NiGe7Te8 in R3m, Ge self-interstitial / ML-HSE06 (remark: further charges may be stable) / trap depth Ec − Et (+1/0) 0.3 eV
RhLa6O12 in R-3, Ba substituting for O / ML-HSE06 (remark: further charges may be stable) / trap depth Ec − Et (+1/0) 0.2 eV
ZnBa2N2 in I4/mmm, S substituting for N / ML-r2SCAN with HSE06 band edges (remark: further charges may be stable) / trap depth Ec − Et (+1/0) 0.0 eV
Zn5Se4S in R3m, Al substituting for Zn / ML-r2SCAN with HSE06 band edges (remark: further charges may be stable) / trap depth Ec − Et (+1/0) 0.0 eV
Au2O(SeO3)2 in Pba2, Br on O's site / ML-r2SCAN+rVV10 with HSE06 band edges (remark: further charges may be stable) / trap depth Ec − Et (+1/0) 1.1 eV
baria in P63/mmc, Ni substituting for Ba / ML-r2SCAN with HSE06 band edges (remark: further charges may be stable) / trap depth Ec − Et (+1/0) 2.8 eV
Be4KP3 in P4/mmm, antisite P on the Be sublattice / ML-HSE06 (remark: further charges may be stable) / trap depth Ec − Et (+1/0) 0.8 eV
CdHgTe2 in P-4m2, Pr substituting for Cd / ML-r2SCAN+rVV10 with HSE06 band edges (remark: further charges may be stable; 4f levels left out) / trap depth Ec − Et (+1/0) 0.0 eV
SrTl2KBr5 in Cmc21, Cr substituting for Tl / ML-HSE06 (remark: further charges may be stable) / trap depth Ec − Et (+1/0) 2.3 eV
NbCsB2O6 in Pmn21, W substituting for Nb / ML-r2SCAN with HSE06 band edges (remark: further charges may be stable) / trap depth Ec − Et (+1/0) 0.8 eV
ZnRh2Se4 in Fd-3m, interstitial H / ML-HSE06 (remark: further charges may be stable) / trap depth Ec − Et (+1/0) 0.4 eV
Mg2P2Se6 in R-3, Br substituting for Se / ML-HSE06 (remark: further charges may be stable) / trap depth Ec − Et (+1/0) 1.7 eV
ScLa2SbO6 in P21/c, antisite La on the Sc sublattice / ML-HSE06 (remark: further charges may be stable) / trap depth Ec − Et (+1/0) 3.2 eV
uranic oxide in P21/m, Ni substituting for U / ML-r2SCAN+rVV10 with HSE06 band edges (remark: further charges may be stable) / trap depth Ec − Et (+1/0) 2.7 eV
HgCu2SiTe2Se2 in C2, P substituting for Si / ML-HSE06 (remark: further charges may be stable) / trap depth Ec − Et (+1/0) 0.0 eV
Ag5CsTe3 in P42/mnm, Cd substituting for Ag / ML-HSE06 (remark: further charges may be stable) / trap depth Ec − Et (+1/0) 0.0 eV
trigonal potassium germanium fluoride, S substituting for F / ML-HSE06 (remark: further charges may be stable) / trap depth Ec − Et (+1/0) 5.2 eV
Be2CdMgSe4 in I-42m, As substituting for Mg / ML-HSE06 (remark: further charges may be stable) / trap depth Ec − Et (+1/0) 1.5 eV
Sc2SrSi3O10 in P21/m, Zr substituting for Sc / ML-r2SCAN with HSE06 band edges (remark: further charges may be stable) / trap depth Ec − Et (+1/0) 1.4 eV
GeAsS in Pnna, Sb substituting for S / ML-HSE06 (remark: further charges may be stable) / trap depth Ec − Et (+1/0) 1.8 eV
AlCd2NaO4 in I-42m, antisite Al on the Cd sublattice / ML-r2SCAN with HSE06 band edges (remark: further charges may be stable) / trap depth Ec − Et (+1/0) 0.0 eV
CaRa3O4 in Cmmm, La substituting for Ra / ML-r2SCAN with HSE06 band edges (remark: further charges may be stable) / trap depth Ec − Et (+1/0) 0.0 eV
AgAlCaTe3 in P21/m, Si substituting for Al / ML-HSE06 (remark: further charges may be stable) / trap depth Ec − Et (+1/0) 0.6 eV
Sr3SO6 in R-3, interstitial H atom / ML-r2SCAN with HSE06 band edges (remark: further charges may be stable) / trap depth Ec − Et (+1/0) 1.9 eV